Machine-learning estimates, not calculations

| Formula | Functional | Remark | Work of separation [J/m²] |
|---|---|---|---|
| Si(111) deposited on KBr(100) | ML-estimated r²SCAN+rVV10 | - | 0.41 |
| MgSc<sub>2</sub>S<sub>4</sub>(110) deposited on B<sub>6</sub>P(10-11) | ML-estimated r²SCAN+rVV10 | - | 1.23 |
| cubic CuI(110) deposited on Bi<sub>4</sub>Ge<sub>3</sub>O<sub>12</sub>(110) | ML-estimated r²SCAN+rVV10 | - | 0.42 |
| Pd<sub>3</sub>Te<sub>2</sub>(110) deposited on Ge(100) | ML-estimated r²SCAN+rVV10 | this method failed a lab check: work of separation | 1.8 |
| MoSi<sub>2</sub>(101) deposited on YNiSb(110) | ML-estimated r²SCAN+rVV10 | this method failed a lab check: work of separation | 2.35 |
| NaTmS<sub>2</sub>(10-14) deposited on BiOCl(001) | ML-estimated r²SCAN+rVV10 | - | 0.54 |
| NaErS<sub>2</sub>(10-14) deposited on tetragonal BaTiO<sub>3</sub>(110) | ML-estimated r²SCAN+rVV10 | - | 0.84 |
| CuSe<sub>2</sub>(010) deposited on Pd<sub>2</sub>B(110) | ML-estimated r²SCAN+rVV10 | - | 1.17 |